Machine-learning estimates, not calculations

Compound & Theory & Remark & Result \\
\hline
K$_{3}$OI (100)/K$_{2}$O (111) stack & surrogate r2SCAN+rVV10 & - & work of separation (WoS) 0.4 J m⁻² \\
TaNi$_{3}$ (100)/IrO$_{2}$ (100) stack & surrogate r2SCAN+rVV10 & - & work of separation (WoS) 3.98 J m⁻² \\
I4/mmm In(110) on R32 Ni3S2(01-12) & surrogate r2SCAN+rVV10 & - & work of separation (WoS) 2.05 J m⁻² \\
CuAlTe$_{2}$ (110)/CdSnP$_{2}$ (110) stack & surrogate r2SCAN+rVV10 & - & work of separation (WoS) 1.32 J m⁻² \\
P63/mmc Ho(10-10) on Pnma Ni2Ge(001) & surrogate r2SCAN+rVV10 & - & work of separation (WoS) 3.93 J m⁻² \\
Mo$_{3}$Ga (110)/Os (0001) stack & surrogate r2SCAN+rVV10 & - & work of separation (WoS) 5.18 J m⁻² \\
tetragonal ZrO$_{2}$ (001)/ZnPdF$_{6}$ (0001) stack & surrogate r2SCAN+rVV10 & - & work of separation (WoS) 0.51 J m⁻² \\
BaSrTi$_{2}$O$_{6}$ (110) [perovskite (100)]/KTaO$_{3}$ (100) stack & surrogate r2SCAN+rVV10 & - & work of separation (WoS) 1.19 J m⁻² \\
Cmcm CaAg(001) on P63/mmc K3As(0001) & surrogate r2SCAN+rVV10 & this method failed a lab check: work of separation & work of separation (WoS) 0.61 J m⁻² \\
Fd-3m YIr2(110) on Pbca HfO2(010) & surrogate r2SCAN+rVV10 & this method failed a lab check: work of separation & work of separation (WoS) 1.87 J m⁻² \\
Ba$_{3}$SnO (100)/RuSe$_{2}$ (100) stack & surrogate r2SCAN+rVV10 & this method failed a lab check: work of separation & work of separation (WoS) 1.58 J m⁻² \\
Nb$_{3}$Pt (110)/hexagonal GaN (11$\bar{2}$0) stack & surrogate r2SCAN+rVV10 & this method failed a lab check: work of separation & work of separation (WoS) 3.1 J m⁻² \\
Li (110) on Si$_{3}$N$_{4}$ (0001) (β-silicon nitride structure) & surrogate r2SCAN+rVV10 & this method failed its lab check & interfacial cleavage energy 2.29 J m⁻² \\
Cr (110)/rhombohedral LaAlO$_{3}$ (10$\bar{1}$4) stack & surrogate r2SCAN+rVV10 & this method failed a lab check: work of separation & work of separation (WoS) 1.87 J m⁻² \\
Sr(001) on B-ended NbB2(0001) (aluminium diboride structure) & surrogate r2SCAN+rVV10 & this method has passed no lab check, and failed one on pairs that react & interfacial cleavage energy 2.59 J m⁻² \\
Sr$_{2}$Nb$_{5}$O$_{9}$ (001)/MoB$_{2}$ (10$\bar{1}$1) stack & surrogate r2SCAN+rVV10 & - & work of separation (WoS) 2.23 J m⁻² \\